A fitted model's guesses for materials that may not exist (not simulated directly):

Formula; Space group; System; Theory; Ionisation energy [eV]
Sc₄MgGd₄Ca₃O₁₆ (001) surface; Pnma; from the bulk band edges; ML-r²SCAN; 5.46